Compound & Space group & System & Theory & Vacuum work function [eV] \\
\hline
La-Ga-Sn compound LaGaSn$_2$ & P4/mmm & (1 1 0) surface & ML-DFT (r2SCAN) & 3.71 \\
Mn$_4$B$_3$ (manganese boride) & C2/m & (0 1 0) surface & ML-DFT (r2SCAN) & 4.10 \\
La-Pt-Al compound La$_2$Pt$_9$Al & Cmmm & (1 1 0) surface & ML-DFT (r2SCAN) & 4.00 \\
CaP (calcium phosphide) & Fm$\bar{3}$m & (1 0 0) surface & ML-DFT (r2SCAN) & 3.78 \\